Learned estimates of DFT results for known or invented materials

ML-r2SCAN+rVV10 predicts that a-Ge–As–Te–S (27 at.% Ge, 29 at.% As, 34 at.% Te and 10 at.% S) (remark: a learned potential made the glass) has an energy of formation from the elements of 0.04 eV/atom.